These calculated values have been blurred a little, so none is exact.

With exchange and correlation described by approximate r²SCAN, the mean segregation energy ΔE_seg per point defect for a (10-12) grain boundary in Ru with interstitial O at site 1 and substitutional O at the loose site is about -1.68 eV.
For reference, the approximate r²SCAN mean segregation energy ΔE_seg per point defect for a Σ5(310) grain boundary in W with a vacancy at the tight site is about -4.1 eV.
Approximate r²SCAN | a Σ7(123) grain boundary in Cu with O in hole 1 | mean segregation energy ΔE_seg per point defect | about -0.7 eV
Approximate r2SCAN (Ansatz, on a learned potential's structure, grain ang: 15, mesh ang: 48, relaxed ang: 10) | the C-doped Cu Σ5(210) grain boundary (interstitial site 1, 2× cell) | mean segregation energy ΔE_seg per point defect | -0.69 eV
Q: What is the approximate r²SCAN mean segregation energy ΔE_seg per point defect for a Σ19(331) grain boundary in Ir with P in hole 1? A: -2.3 eV.
With the approximate r²SCAN functional, the mean segregation energy ΔE_seg per point defect for Ru (11-21) GB with C_i (site 1) + B_i (site 2) works out to -0.51 eV.
With the approximate r2SCAN (VASP, on a learned potential's structure, cutoff ev: 450, mesh ang: 32, semicore: True) functional, the mean segregation energy ΔE_seg per point defect for the Ru(11-23) GB with S_i at site 2 works out to about -2.60 eV.
Approximate r2SCAN (Ansatz, on a learned potential's structure, grain ang: 15, mesh ang: 24, relaxed ang: 11) puts the mean segregation energy ΔE_seg per point defect for a Σ13(320) GB in iridium with a substitutional chlorine solute at the expanded site at about -3.4 eV.
Applied to the Co Σ19(331) GB with interstitial N at site 1 in a 2-fold supercell, approximate LDA (VASP, mesh ang: 32) gives the mean segregation energy ΔE_seg per point defect as about -0.13 eV.
